Surrogate-model predictions

C substituting for N and Mn occupying one Al site on neighbouring sites in wurtzite AlN was studied in ML-HSE06 (remark: shallow levels aren't counted), where its -1/-2 ionization level above the VBM equals 3.82 eV.
The Li interstitial and an extra Li atom between lattice sites side by side in monoclinic Ga2O3 was studied in ML-HSE06, where its binding energy with the Fermi level at the host's own trapped hole's level equals -0.19 eV.
Interstitial copper beside yttrium replacing a silicon atom in alpha-quartz SiO2 (P3221) was studied in ML-predicted HSE06 (remark: shallow levels aren't counted), where its +1/0 ionization level above the VBM equals 2.63 eV.
A single Sn atom replacing Si in the first coordination shell of an extra O atom between lattice sites in zinc-blende SiGe (F-43m) (an ordered alloy) was studied in estimated HSE06, where its binding energy (positive if they attract) (between neutral defects) equals -0.04 eV.
Within ML-HSE06, a single N atom replacing C in the first coordination shell of the Cl-on-Si substitution in 3C-SiC is found to have an association energy for Cl_Si(+2) + N_C(+1) → Cl_Si–N_C(+3) of -0.61 eV.
Within estimated HSE06, the Na_Ca-Re_Ca complex in fluorite CaF2 (remark: shallow levels aren't counted) is found to have a depth of the +2/+1 level below the CBM of 6.39 eV.
Li on Al's site next to Se on O's site in corundum (Al2O3) was studied in estimated HSE06, where its binding energy for Li_Al(+1) + Se_O(+2) → Li_Al–Se_O(+3) equals 4.14 eV.
Vanadium in an interstitial position neighboring a substitutional tellurium atom in Si was studied in ML-HSE06 hybrid DFT (remark: shallow levels aren't counted), where its transition level below conduction band (+1/0) equals 0.09 eV.